Surrogate-model predictions

monoclinic HfO2 (P21/c), Sr on Hf's site next to interstitial Cr by surrogate HSE06 hybrid DFT -> complex binding energy (isolated defects minus complex) for (Sr<sub>Hf</sub>–Cr<sub>i</sub>)<sup>3-</sup> formed from Sr<sub>Hf</sub><sup>2-</sup> + Cr<sub>i</sub><sup>1-</sup> -0.07 eV
germanium-I, V<sub>Ge</sub>–N<sub>i</sub> complex by ML-estimated HSE06 hybrid DFT (remark: shallow levels aren't counted) -> charge-state transition level (2−/1−) referenced to the VBM 0.64 eV
beta-Si3N4 (P63/m), C on Si's site next to Zr on Si's site by ML-predicted HSE06 hybrid DFT (remark: shallow levels aren't counted) -> charge-state transition level (2−/1−) under the CBM 1.92 eV
C (Fd-3m), O on C's site next to Te on C's site by surrogate HSE06 hybrid DFT (remark: shallow levels aren't counted) -> charge-state transition level (1+/2+) referenced to the VBM 1.43 eV
2H-MoS2 (P63/mmc), Ca on Mo's site next to Nb on Mo's site by ML-predicted HSE06 hybrid DFT -> complex binding energy (isolated defects minus complex) for E<sub>F</sub> = E<sub>v</sub> + E<sub>g</sub>/2 -0.53 eV
LiTaO3 (R3c), As migration by the interstitial mechanism, rhombohedral, charge -1 by ML-predicted r2SCAN meta-GGA -> migration barrier 0.7 eV
CuAu-I ordered In<sub>0.5</sub>Ga<sub>0.5</sub>As, Cu<sub>Ga</sub>–Fe<sub>Ga</sub> complex, modeled as an ordered alloy by surrogate HSE06 hybrid DFT -> complex binding energy (isolated defects minus complex) for (Cu<sub>Ga</sub>–Fe<sub>Ga</sub>)<sup>2-</sup> formed from Cu<sub>Ga</sub><sup>2-</sup> + Fe<sub>Ga</sub><sup>0</sup> -0.01 eV
sinoite (disilicon dinitride oxide), Be<sub>Si</sub>–Te<sub>O</sub> complex by ML-estimated HSE06 hybrid DFT -> complex binding energy (isolated defects minus complex) for (Be<sub>Si</sub>–Te<sub>O</sub>)<sup>3+</sup> formed from Be<sub>Si</sub><sup>1+</sup> + Te<sub>O</sub><sup>2+</sup> 5.23 eV